Estimates, from a fitted model

# ML-estimated band gap [electron volts]; ML-estimated Debye temperature Θ_D [K]
Sr₀.₈Sn₀.₇₄S₀.₂₆Te₀.₂ | 0.55 217
Rb3Na4B7O14 | 5.63 355
Fe₆BiBrO₁₀ | 1.82 397
ZrAs₂H₆O₁₀ | 5.31 367
KErSnO4 (space group P21) | 4.41 397
FeI₁.₉Br₀.₁ | 4.47 135
Hg₃BAsO₃ | 2.41 179
AsS₁.₈Pt₀.₂ | 1.54 214
AsAuO4 | 2.69 201
ZnS0.12Se0.88 | 2.66 278
Nb₂Zn₃Cd₉S₆Cl₂₂ | 3.12 190
Ga₂SiGeS₆ | 2.83 267
NdAgAs₄O₁₂ (space group P2₁/c, #14) | 3.55 354
CsPbBr₀.₄₇Cl₂.₅₃ | 2.84 143
Ag₂Sn₃Bi₂S₁₀ | 1.09 213
Ta₂W₂O₁₁ | 3.45 289
BaDy₂HgSe₅ | 1.77 194
Ca3SiBr2O4 | 6.15 360
Fe₃Hg₂PBrCl₉ | 2.67 163
BaP₀.₀₁V₁.₉₉SeO₈ (space group Pnma, #62) | 2.28 310
CuSbPbS₀.₈₇Se₂.₁₃ (space group Pmn2₁, #31) | 1.00 181
LiAg₂PS₄ | 3.02 242
BaCaAl₄O₈ | 6.64 512
Mn₀.₆₂Ca₀.₃₈SiN₂ | 3.31 676